Approximate values: calculated results with some random noise added.

The approximate r2SCAN+rVV10 with HSE06 band edges number for the valence-band edge of ZrNBr above that of BiOCl of the BiOCl/ZrNBr vdW heterojunction (remark: this method failed a lab check: barrier for holes) is about 0.97 eV.
[approximate r2SCAN+rVV10 with HSE06 band edges] The valence-band edge of Mo0.5W0.5Se2 above that of PtTe2 for the PtTe2/W0.5Mo0.5Se2 vdW heterojunction (remark: this method failed a lab check: barrier for holes) is about -1.0 eV.
For the ZrNI/Bi2Te2Se vdW heterojunction (remark: this method failed a lab check: barrier for holes), the valence-band edge of Bi2Te2Se above that of ZrNI expected from approximate r2SCAN+rVV10 with HSE06 band edges is about -0.04 eV.
Evaluating the valence-band edge of Mo0.5W0.5S2 above that of WTeSe for the WTeSe/W0.5Mo0.5S2 vdW heterojunction (remark: this method failed a lab check: barrier for holes) with approximate r2SCAN+rVV10 with HSE06 band edges gives -0.39 eV.
Density functional theory with approximate r2SCAN+rVV10 with HSE06 band edges puts the valence-band edge of GeH above that of In2Se3-oct for In2Se3-oct on GeH (remark: unreliable, as it has next to no gap; this method failed a lab check: barrier for holes) at 1.77 eV.
If you need the valence-band edge of ZrNCl above that of HfS2 for the HfS2/ZrNCl vdW heterojunction (remark: this method failed a lab check: barrier for holes), approximate r2SCAN+rVV10 with HSE06 band edges gives about -0.26 eV.
According to approximate r2SCAN+rVV10 with HSE06 band edges, the valence-band edge of MoS2 above that of HgI2 for the HgI2/MoS2 vdW heterojunction (remark: this method failed a lab check: barrier for holes) equals about 0.0 eV.
The approximate r2SCAN+rVV10 with HSE06 band edges result for the valence-band edge of MoSeS above that of WS2 of the WS2/MoSeS vdW heterojunction (remark: this method failed a lab check: barrier for holes) is -0.81 eV.
Our approximate r2SCAN+rVV10 with HSE06 band edges estimate of the valence-band edge of ZrNBr above that of SnS for SnS on ZrNBr (remark: this method failed a lab check: barrier for holes) is about -1.7 eV.
This section concerns the MoSSe/HfSe2 vdW heterojunction (remark: this method failed a lab check: barrier for holes), whose valence-band edge of HfSe2 above that of MoSSe in approximate r2SCAN+rVV10 with HSE06 band edges is about -0.65 eV.
